Output of a DFT surrogate for real and hypothetical materials:

ML-r2SCAN with HSE06 band edges run on ZrOs in contact with AlN (10-10) (remark: this method failed a lab check) finished: electron barrier = 2.45 eV
ML-r2SCAN+U run on RbKUCl5 in C2/c finished: energy of formation = -2.23 eV/atom
ML-r2SCAN meta-GGA run on Tb2O2Te in I4/mmm, (001) surface (remark: 4f levels left out) finished: ionization energy = 6.21 eV
ML-HSE06 with spin-orbit coupling where it matters, averaged at 300 K, over all directions run on AuAs in Pbca, no. 61 finished: mean hole mass in HSE06 = 0.38 mₑ
ML-r2SCAN meta-GGA run on YMg2Li4 in I4/mmm, no. 139 finished: shear modulus = 14.1 GPa
ML-r2SCAN meta-GGA run on Na6GaNb3Si6O24 in P1, no. 1 finished: bulk modulus = 98 GPa
ML-r2SCAN+rVV10 run on double-layer Pb2Lu2S5 (remark: this method failed a lab check) finished: work of separation = 0.344 J/m²
ML-HSE06 with spin–orbit coupling run on Ga0.75Al0.25As/In0.5Al0.4375Ga0.0625P on a (001) GaAs substrate (remark: this method failed a lab check) finished: hole barrier from the first layer into the second = 0.59 eV